Surrogate-model predictions:

When a Pd(111) coating on VSi2(11−21) (C40 structure) is calculated with ML-r2SCAN+rVV10 (remark: this method failed a lab check), the work of separation is 4.31 J m-2.
We ran ML-r2SCAN with HSE06 band edges on Br substituting for Se in CuLaSrSeS2 [#63] (remark: further charges may be stable) and found that its transition level ε(0/+1) measured from the VBM is 2.19 eV.
We ran ML-RPBE on the (11-21) surface of TiPtSi [P-62m] and found that its energy of hydrogen adsorption with the revised Perdew–Burke–Ernzerhof (RPBE) functional is -0.54 eV.
When ThZn2Rb2SeS4 [#63] is calculated with ML-DD-r2SCANH with spin-orbit coupling, the predicted band gap Eg is 3.24 eV.
When a neutral S vacancy in Sc2Ni2Mo4S11 [P3m1] (S-rich) is calculated with ML-DFT (r2SCAN), the ΔEf is 2.98 eV.
We ran ML-r2SCAN+rVV10 with HSE06 band edges on CaCrO4(100) grown on CaF2(111) and found that its ΔEv (CaCrO4 relative to CaF2) is 1.32 eV.
We ran ML-r2SCAN+rVV10 with HSE06 band edges on a Pt(001) coating on PbF2(111) (fluorite structure) and found that its Schottky barrier Φn is 3.21 eV.
We ran ML-DFT (r2SCAN) on ScYO2Se [#99] (for T = 300 K) and found that its isotopically pure lattice thermal conductivity is 12.7 W/(m·K).
We ran ML-DFT (r2SCAN) on amorphous gallium indium tin oxide (In/(Ga+In+Sn) = 0.31, Sn/(Ga+In+Sn) = 0.18) (remark: a learned potential made the glass) and found that its total dielectric constant (electronic + ionic) is 13.7.
When Pd4Ag4Al4Y7Ca [#65] is calculated with ML-DFT (r2SCAN), the intraband plasma frequency is 2.93 eV.
We ran an ML model of a dielectric-dependent hybrid + SOC on KNbO3/Ba0.5Ca0.5Sn0.75Ti0.25O3 on CaZr0.75Ti0.25O3(001) (remark: this method failed a lab check) and found that its ΔEv (KNbO3 relative to Ba0.5Ca0.5Sn0.75Ti0.25O3) is 0.54 eV.
We ran ML-DFT (r2SCAN) on Cs6HF5 [C2/m] and found that its hole effective mass is 8.2 m_e.